These calculated values have been blurred a little, so none is exact.

Note that the approximate r2SCAN (VASP, relaxed, k points: 4) change in n-type Schottky barrier height for As for Ge in the film (site 7, with 8 Ti and 1 Si as neighbours) at a contact of amorphous Ti0.62(Si,Ge)0.38 on Si0.5Ge0.5, sample 1 is about 0.0 eV.
If you need the change in n-type Schottky barrier height for an amorphous Ti0.62(Si,Ge)0.38 contact on Si0.5Ge0.5 (sample 3) with the Ge atom at site 3 of layer 3 (coordinated to 1 Ti, 1 Ge and 2 Si) replaced by S, approximate r2SCAN (VASP, relaxed) gives about -0.47 eV.
The change in n-type Schottky barrier height for an amorphous Mo0.33Si0.67 contact on Si (sample 3) with In in place of the Si atom at site 1 in the film (adjacent to 2 Mo and 2 Si), according to approximate HSE06 with spin–orbit coupling, is about -0.2 eV.
We report the approximate r2SCAN (VASP, relaxed, k points: 4) change in n-type Schottky barrier height for Si-site Ga at the junction of amorphous Ti0.50(Si,Ge)0.50 with Si0.5Ge0.5 (sample no. 17, layer 3, site no. 1, local environment: 3 Ge, 1 Si) as about 0.4 eV.
